Approximate values from a learned model for known or invented materials.

- SrPdAl2 (I-43m): ML-r2SCAN meta-GGA predicted energy band gap 0.0 eV
- non-crystalline B0.815N0.185:H (8 at.% H, density 2.401 g/cm³): ML-r2SCAN+rVV10 (remark: a learned potential made the glass) formation energy per atom -0.2 eV atom⁻¹
- amorphous Fe46Si31Ta23: ML-r2SCAN meta-GGA (remark: a learned potential made the glass) formation energy per atom -0.1 eV atom⁻¹
- (010) Zn7Al24CaTe8As24 surface (Pmn21, orthorhombic): ML-r2SCAN meta-GGA E_vac − E_VBM 4.9 eV
- Rh45Y12Lu (R3m, rhombohedral): ML-r2SCAN meta-GGA bulk modulus B 190 GPa
- Er3ZnAl3Ge2 (P-62m): ML-r2SCAN meta-GGA bulk resistivity at room temperature 38 μΩ-cm
- AgTcRaBaO6 (P21, monoclinic): ML-r2SCAN meta-GGA average electron effective mass 3 mₑ
- VCa3NaN4 (P-1, triclinic), substitutional C impurity at the N site (C_N): ML-r2SCAN with HSE06 band edges (remark: further charges may be stable) ε(0/−1) − Ev 1.4 eV
- B2SiS3 (Cmc21, orthorhombic), antisite S on the Si sublattice (S_Si): ML-r2SCAN with HSE06 band edges (remark: further charges may be stable) ε(0/−1) − Ev 1.1 eV
- amorphous Ga52Hf26Sn22 oxide: ML-r2SCAN+rVV10 (remark: a learned potential made the glass) density 6.8 g cm⁻³
- hexagonal Al4SiC4, substitutional B impurity at the C site (B_C), defect formation energy minimized over growth conditions: ML-r2SCAN with HSE06 band edges (remark: further charges may be stable) formation energy for EF in the middle of the band gap 0.7 eV
- non-crystalline Ge–Si–S (10 at.% Ge, 21 at.% Si and 69 at.% S): an ML model of a learned potential density 1.8 g cm⁻³